# Approximate values from a learned model for materials that may not exist (not calculations)

ML-r2SCAN+U shifted to the HSE06 gap run on La2RhInO6 [P2_1/c] finished: refractive index n (λ → ∞) = 2.2
ML-r2SCAN shifted to the HSE06 gap run on Mg2(PO4)Cl [Pna2_1] finished: refractive index n (λ → ∞) = 1.6
ML-r2SCAN+rVV10 shifted to the HSE06 gap run on C8H5NiS3Te2 [P2_1] finished: refractive index n (λ → ∞) = 2.7
ML-r2SCAN+rVV10 shifted to the HSE06 gap run on C12H12NbN3O [P-1] finished: refractive index n (λ → ∞) = 2.0
ML-r2SCAN shifted to the HSE06 gap run on Ga2GeSe4 [Cccm] finished: refractive index n (λ → ∞) = 3.2
ML-r2SCAN shifted to the HSE06 gap run on Ag3Nd3ZrS8 [R-3m] finished: refractive index n (λ → ∞) = 2.6
ML-r2SCAN shifted to the HSE06 gap run on TiRhSb [F-43m] finished: refractive index n (λ → ∞) = 3.9
ML-r2SCAN shifted to the HSE06 gap run on Cs3Rb2Na4Li6H15O15 [P21/c] finished: refractive index n (λ → ∞) = 1.57
ML-r2SCAN+rVV10 shifted to the HSE06 gap run on K2Ca3I8 [C2/m] finished: refractive index n (λ → ∞) = 1.8
ML-r2SCAN shifted to the HSE06 gap run on K5BW6O22 [C2] finished: refractive index n (λ → ∞) = 1.9
ML-r2SCAN shifted to the HSE06 gap run on SrCuScS3 [Pbam] finished: refractive index n (λ → ∞) = 2.5
ML-r2SCAN+U shifted to the HSE06 gap run on Mn4CoO8 [C2/m] finished: refractive index n (λ → ∞) = 2.3
ML-r2SCAN shifted to the HSE06 gap run on Ag2BiIrF8 [P-1] finished: refractive index n (λ → ∞) = 1.8
ML-r2SCAN shifted to the HSE06 gap run on SrAgLaSe3 [C2/m] finished: refractive index n (λ → ∞) = 2.6
ML-r2SCAN shifted to the HSE06 gap run on Li2AgBi3Se6 [P3m1] finished: refractive index n (λ → ∞) = 3.5
ML-r2SCAN shifted to the HSE06 gap run on GdBiO3 [P21/c] finished: refractive index n (λ → ∞) = 2.2